Output of a DFT surrogate (not calculations):

When ZnZrO3 [P63mc, hexagonal] is calculated with ML-HSE06, the high-frequency dielectric constant is 4.05.